Values estimated by a neural network for known or invented materials (not simulated directly).

We ran ML-r2SCAN+rVV10 on LuTaS₄ [P2/m] and found that its Ranganathan–Ostoja-Starzewski anisotropy index is 5.1. We ran ML-DFT-r2SCAN on ZnNiRh₂As [P31m] and found that its spin polarization at the Fermi level is -8 %. When DyZnAl [P6₃/mmc] is calculated with ML-DFT-r2SCAN, the −ε_1/ε_2 at 633 nm is 0.30. When Ga₂S₃ [I4₁/amd] is calculated with ML-r2SCAN+rVV10 and r2SCAN, the h⁺ polaron binding energy is 71 meV. We ran ML-DFT-r2SCAN on TiHfPdAu [P4mm] and found that its C11 is 211 GPa. When BaTiV₂O₈ [C2/c] is calculated with ML-r2SCAN shifted to the HSE06 gap, the photon energy hν at the 10 per micron onset of direct absorption is 4.47 eV. When HfAl₅N₄ [C2/m] is calculated with ML-DFT-r2SCAN, the E_coh is 5.54 eV per atom. We ran ML-DFT-r2SCAN on PdAg2Au2 [P-1] and found that its rms band velocity at the Fermi level is 10.1 ×10⁵ m/s.